formula & symmetry & theory & remark & result \\
\hline
AcFSe & P$\bar{6}$m2, #187 & ML-r2SCAN meta-GGA & - & optical permittivity ε$_{opt}$ 5.1 \\
single-layer ZrSe$_3$ on a W (100) electrode & - & ML-r2SCAN+rVV10 with HSE06 band edges & this method failed a lab check & Φ$_{Bn}$ 0.1 eV \\
AuSi$_{12}$Ta$_5$(31$\bar{1}$) & P2/m, #10 & ML-r2SCAN meta-GGA & - & energy of oxygen adsorption with the regularized-restored SCAN (r²SCAN) functional -1.4 eV \\
KCrTiO4 & P21/m & ML-r2SCAN meta-GGA & - & predicted band-gap energy 2.2 eV \\
CaNbP2 & R-3m & ML-r2SCAN meta-GGA & - & G 66 GPa \\
glassy P$_{18.5}$Si$_{12.9}$O$_{61.7}$N$_{6.9}$ & - & ML-r2SCAN meta-GGA & a learned potential made the glass & static dielectric constant 4.6 \\
amorphous Nb$_2$Ge$_2$O$_9$ deposited on InGaSb$_2$ & - & ML-r2SCAN with hybrid band edges & a learned potential made the glass; this method failed a lab check & ΔE$_c$ (Nb$_2$Ge$_2$O$_9$ relative to InGaSb$_2$) 1.8 eV \\
MgAl$_2$O$_4$ (100)/Ba$_4$Ta$_2$O$_9$ (10$\bar{1}$2) & - & ML-r2SCAN+rVV10 with HSE06 band edges & - & valence band offset E$_v$(MgAl$_2$O$_4$) − E$_v$(Ba$_4$Ta$_2$O$_9$) -1.3 eV \\